Machine-learning estimates, not calculations

With ML-predicted r2SCAN+rVV10, we obtain for TiRe(110)/LaMg₂(110) a work of separation of 3 J/m².

With ML-predicted r2SCAN+rVV10, we obtain for I4/mmm TiGa3(001) on Im-3m W(111) a work of separation of 4.53 J/m².

Calculations on P4/mmm MnIr(110) on Fm-3m RbCl(110) with ML-predicted r2SCAN+rVV10 (remark: this method failed a lab check: work of separation) yield a work of separation of 0.53 J/m².

Calculations on P63/mmc Mg(10-10) on I4/mcm V5Si3(101) with ML-predicted r2SCAN+rVV10 yield a work of separation of 2.38 J/m².

With ML-predicted r2SCAN+rVV10, we obtain for VRh₃(100)/SrCO₃(101) (remark: this method failed a lab check: work of separation) a work of separation of 0.98 J/m².

With ML-predicted r2SCAN+rVV10, we obtain for PdSi(101)/Ca₂Sn(001) (remark: this method failed a lab check: work of separation) a work of separation of 1.75 J/m².

With ML-predicted r2SCAN+rVV10, we obtain for BaAg₂(011)/W₂B(101) a work of separation of 2.06 J/m².

Calculations on YRh₂(110)/NiSi₂(110) with ML-predicted r2SCAN+rVV10 yield a work of separation of 3.63 J/m².